Values estimated by a neural network for possibly hypothetical materials (not first-principles results):

crystal  space group  theory  shear modulus G [GPa]
TaNiRhGa  I-4m2  ML-r²SCAN  67
CoNi2BSnIr2Pt3  P4mm  ML-PBEsol  92
Ta18HS3N2  Cmm2  ML-r²SCAN  93
ZnTi6N4  Cmcm  ML-r²SCAN  132